A fitted model's guesses for materials that may not exist (not simulated directly).

Formula, Symmetry, System, Theory, Remark, Result
Al16In2Ni3Au, C2/c, -, ML-r2SCAN, -, estimated energy band gap 0.00 eV
cubic Ca6ZrSe8, #225, T/K = 300, ML-r2SCAN, -, isotopically pure lattice thermal conductivity 4.5 W/(m·K)
Ti4NiZn, P4/mmm, -, ML-r2SCAN, -, G-modulus 59 GPa
MnNb2Al2, P4/mbm, -, ML-r2SCAN, -, bulk resistivity at room temperature 61 μΩ cm
amorphous (Ta2O5)0.269(Al2O3)0.224(TiO2)0.328(ZrO2)0.179, -, -, ML-r2SCAN+rVV10, a learned potential made the glass, Young's modulus (Y) 116 GPa
"In0.125Al0.625Ga0.25N/In0.25Al0.125Ga0.625N, coherently strained to (10−10)-oriented GaN", -, -, ML-HSE06 with spin–orbit coupling, this method failed a lab check, valence band offset ΔEv (positive if lower in the second layer) -0.42 eV
tetragonal RhSn2Zn, #136, (301) face, ML-r2SCAN+rVV10, -, electron work function 4.36 eV
triclinic PbTaAu3, #2, -, ML-r2SCAN, -, heat of formation -0.06 eV atom⁻¹
bilayer CrAgP2Se6, -, -, ML-r2SCAN+rVV10, this method failed a lab check, separation energy per unit area 0.262 J/m²
crystalline HfTaC2/a-HfO2 interface, -, -, ML-r2SCAN, a learned potential made the glass, unrelaxed W_sep 2.04 J/m²
monoclinic Ag8Al3, #12, -, ML-r2SCAN+rVV10, -, G-modulus 33.4 GPa
Sr5Ge5Ga2, C2/m, -, ML-r2SCAN, -, bare plasma frequency ωpl 2.36 eV
I4/mcm RbN3(100) on R-3m RbLaO2(10-14), -, -, ML-r2SCAN+rVV10 with HSE06 band edges, -, valence band offset ΔEv (positive if lower in the substrate) -1.04 eV
tetragonal Ce4NiSb8Pd, #115, -, ML-r2SCAN, -, bulk resistivity at room temperature 55 μΩ cm
tetragonal CuGaSe2, #122, interstitial Se, ML-DD-RSH-CAM, further charges may be stable, (+1/0) donor level above the valence band 0.46 eV
triclinic C11H12N2OS, #2, (121) face, ML-r2SCAN+rVV10, -, specific surface energy 0.14 J/m²
hexagonal Zn9NiAu8, #176, -, ML-r2SCAN, -, G-modulus 27.0 GPa
rhombohedral Pd2Si, #166, (10-11) face, ML-r2SCAN, -, electron work function 4.57 eV
chalcopyrite BeGeP2, -, (110) face, ML-RPBE, -, E_ads(C) from RPBE 3.36 eV
monoclinic K2LaSbTe4, #10, -, ML-r2SCAN and r2SCAN+rVV10, -, static relative permittivity 29.5
tetragonal SrZnBr4, #88, (103) face, ML-r2SCAN, -, ionization potential (IP) 7.08 eV
hexagonal Ga4AsP3, #186, (10-10) face, ML-r2SCAN+rVV10, -, ionization potential (IP) 5.37 eV
cubic HfIrPdGa, #216, (110) face, ML-r2SCAN, -, specific surface energy 1.51 J/m²
hexagonal LiSiAs, #186, (10-10) face, ML-r2SCAN, -, specific surface energy 0.67 J/m²